Output of a DFT surrogate for real and hypothetical materials (not simulated directly).

[ML-r2SCAN meta-GGA] WFe42Ge13As2 (I4mm, no. 107): formation energy = -0.02 eV/atom
[ML-vdW-DF-cx] ScMnAgAu (P4/mmm): formation energy = -0.20 eV/atom
[ML-r2SCAN+rVV10] CsInBr4 (P2_1/c, no. 14): formation energy = -1.40 eV/atom
[ML-r2SCAN meta-GGA] ordered Ni2Ge0.5Sn0.5 (P-6m2, no. 187): formation energy = -0.14 eV/atom